Rough figures, taken from calculations and perturbed at random

* monoclinic HfO2 [P21/c], interstitial N next to interstitial N: approximate DFT-HSE06 (remark: N_i–N_i(+6) may not be converged) (6+/4+) CTL above the VBM 0.02 eV